Please note that all values here are machine-learned estimates of the indicated method's results, not actual calculations or measurements. Some random noise has been added.

Checked the ML-estimated HSE06 pair dissociation energy (energy needed to split the neutral pair into isolated neutral defects) for Ga2O3 containing one Au atom in place of a host Ga atom and one Zr atom in place of a host Ga atom as nearest neighbours and got about 2.1 eV.
The short answer is that the ML-estimated HSE06 complex binding energy (sum of the two neutral formation energies minus that of the neutral pair) for substitutional Al on the Si site adjacent to N on the Si sublattice in Si (Fd-3m) is 1.91 eV.
In the case of a single Ti interstitial at the Pt2Sn3/Si(110) interface (remark: an idealized interface), the dopant segregation energy from ML-estimated r2SCAN is -1.4 eV.
This section concerns the B2Sb2V cluster in Ge, whose total association energy (energy released when the vacancy and all dopants come together, all species neutral) in ML-estimated HSE06 is 3.41 eV.
Our ML-estimated r2SCAN+rVV10 estimate of the interfacial work of separation (both surfaces relaxed, impurity retained by the one that binds it more strongly) for the Au(111)/MgWO4(010) (wolframite structure) interface after the addition of O at 0.65 monolayer coverage (remark: this method failed a lab check: a work of adhesion's change between two substrates) is about 0.6 J/m².
Note on Nb substituting for Si and one Ta atom in an interstitial position on neighbouring sites in SiGe (remark: all defects neutral): binding energy with ML-estimated HSE06 is about 1.60 eV.
Next is substitutional Ag on the Ge site in the first coordination shell of substitutional Br on the Si site in SiGe, ordered as zinc blende (the real alloy is random), where ML-estimated HSE06 puts the binding energy (energy released when two neutral defects form a neutral pair) at about 2.4 eV.
At the ML-estimated r2SCAN+rVV10 level, the relaxed work of separation (cost per unit area of detaching the film, with the impurity on the more favourable face) for the Na(110)/TaB(111) (CrB structure) interface after the addition of H at a coverage of 1 ML (remark: this method has passed no lab check, and failed one on pairs that react) is 1.3 J/m2.
Turning to the complex formed when the Pd_i defect joins the Te3V cluster in Ge (Fd-3m) (remark: all defects neutral), the ML-estimated HSE06 interstitial-to-cluster binding energy amounts to 1.7 eV.
When the nearest-neighbour configuration of one Hf atom in an interstitial position and the Ba_Ge substitutional defect in Ge (Fd-3m) is treated with ML-estimated HSE06, the defect binding energy (pair and separate parts all uncharged, positive means bound) is about 2.7 eV.
The ML-estimated HSE06 number for the association energy (energy released on pairing, with all species neutral) of the B vacancy directly beside one Li atom in an interstitial position in BN (F-43m) is 8.2 eV.
ML-estimated r2SCAN interfacial work of separation for Ti-ended 211 MAX-type Ti2AlN(0001) coated with K(110), with 9.6e14 B atoms per square centimetre at the boundary (remark: not checked against measurements): 1.3 J/m2.
Estimated relaxed film-substrate work of separation for a layer of Ru(0001) on a substrate of baddeleyite-type HfO2(001) with Cl at a dose of 6.3e14 cm^-2 sandwiched between them (remark: not checked against measurements) (ML-estimated r2SCAN): about 0.13 J/m².
For the best-site segregation energy (interface minus semiconductor interior) of the N_Si substitutional defect at the interface of Si(110) with an overlayer of Ni2Ge (Co2Si type) (remark: an idealized interface), ML-estimated r2SCAN yields about -1.9 eV.
The ML-estimated HSE06 binding energy (separated minus paired, all defects neutral) for the nearest-neighbour pair of an extra Pt atom between lattice sites and substitutional Ru on the In site in In2O3 is 0.9 eV.
